These calculated values have been blurred a little, so none is exact.

This section concerns the TiO2 (100) [P42/mnm]/tetragonal ZnSb2O6 (100) interface, whose work of separation (WoS) in approximate r2SCAN+rVV10 is about 3.10 J m-2.
For reference, the approximate r2SCAN+rVV10 work of separation (WoS) for Fm-3m TaN(100) on R-3m Ba3V2O8(01-12) (remark: this method failed a lab check: work of separation) is about 1.09 J m-2.
For reference, the approximate r2SCAN+rVV10 interfacial cleavage energy for the interface between Ag (111) and Li3PO4 (010) (remark: this method failed a lab check: a work of adhesion's change between two substrates) is about 0.60 J m-2.
The approximate r2SCAN+rVV10 interfacial cleavage energy for the interface between Cu (001) and NiSi (111) is about 2.6 J m-2.
For the work of separation (WoS) for the orthorhombic CaTiO3 (010)/cubic SrMnO3 (100) interface, the approximate r2SCAN+rVV10 value is 3.58 J m-2.
The work of separation (WoS) obtained with approximate r2SCAN+rVV10 for Pm-3m AuZn(110) on Pm-3m BaMoO3(100) is 0.92 J m-2.
In the case of the cubic TaC (100)/cubic LaMg2 (100) interface, the work of separation (WoS) from approximate r2SCAN+rVV10 is 2.18 J m-2.
According to approximate r2SCAN+rVV10, the work of separation (WoS) for P213 RuSi(100) on Fm-3m CaSe(100) equals about 1.57 J m-2.
Going by approximate r2SCAN+rVV10, the work of separation (WoS) for the cubic TbHg (110)/orthorhombic Sr2PdO3 (001) interface (remark: this method failed a lab check: work of separation) should be about 1.64 J m-2.
The approximate r2SCAN+rVV10 interfacial cleavage energy for the interface between NiAl (110) and CoSi2 (110) is 3.23 J m-2.
Applied to the orthorhombic Co2Si (100)/cubic Si (111) interface (remark: this method failed a lab check: work of separation), approximate r2SCAN+rVV10 gives the work of separation (WoS) as 5.26 J m-2.
